Rough figures, taken from calculations and perturbed at random

Calculations on the interstitial B atom in TiN (rock-salt) with approximate r2SCAN yield a long-range migration barrier (in all three dimensions) of 1.15 eV.